{"compound": "YCrMoO6", "space_group": "P-31c", "method": "ML-HSE06", "predicted band-gap energy [eV]": 2.71}
{"compound": "V3Sn/AlGaSb2(110) stack", "method": "ML-r²SCAN with HSE06 band edges", "remark": "this method failed a lab check", "n-SBH [eV]": 0.43}
{"compound": "In0.8125Al0.125Ga0.0625As/InAs on InAs(001)", "method": "ML-HSE06 + SOC", "remark": "this method failed a lab check", "conduction band offset ΔEc (positive if lower in the first layer) [eV]": -0.16}
{"compound": "B4Nb2O11", "space_group": "P-1", "system": "neutral O vacancy, O-rich", "method": "ML-r²SCAN", "defect formation energy [eV]": 5.24}
{"compound": "Pnma BaBr2(001) on Pnma SrTa2O6(101)", "method": "ML-r²SCAN+rVV10 with HSE06 band edges", "valence band offset ΔEv (positive if lower in the substrate) [eV]": 0.71}
{"compound": "BaZn2P2O8", "space_group": "R-3", "method": "ML-HSE06", "predicted band-gap energy [eV]": 6.12}
{"compound": "SiO2(101) (I-42d)/monoclinic CaGa4O7(100) junction", "method": "ML-r²SCAN+rVV10", "remark": "this method failed a lab check", "interface separation energy [J m⁻²]": 2.57}
{"compound": "Mg3CoCu3SnTe8", "space_group": "P3m1", "system": "neutral Te vacancy, Te-rich", "method": "ML-r²SCAN+rVV10", "defect formation energy [eV]": 1.72}
{"compound": "BaH2O", "space_group": "Pnma", "system": "point defect V_H", "method": "ML-r²SCAN", "remark": "further charges may be stable", "(0/1-) level relative to the valence band maximum [eV]": 3.46}
{"compound": "a-ZrO2-TiO2-La2O3 (molar ratio 45.5:40.9:13.6)", "method": "ML-r²SCAN with HSE06's shift", "remark": "a learned potential made the glass; this method failed a lab check", "predicted Tauc band gap [eV]": 4.46}
{"compound": "Pt2Ru7Hf3", "space_group": "P3m1", "method": "ML-r²SCAN", "formation enthalpy [eV per atom]": -0.45}
{"compound": "Si3Ge with a Ga2Ge2O7 overlayer", "method": "ML-r²SCAN with hybrid band edges", "remark": "a learned potential made the glass; this method failed a lab check", "conduction band offset ΔEc (positive if lower in the semiconductor) [eV]": 0.07}
{"compound": "KGeTaO5", "space_group": "Pna2_1", "method": "ML-r²SCAN", "average electron effective mass [m_0]": 1.09}
{"compound": "Sb(0001)/single-layer α-In2Se3 (tetrahedral In down)", "method": "ML-r²SCAN+rVV10", "work of separation without relaxation [J m⁻²]": 0.22}
{"compound": "Sr6BiSb5Au4", "space_group": "P4mm", "method": "ML-r²SCAN+rVV10", "formation enthalpy [eV per atom]": -0.99}
{"compound": "AgRb3O", "space_group": "P6_3/mmc", "system": "(10-12) slab", "method": "ML-r²SCAN", "ionization potential (IP) [eV]": 2.18}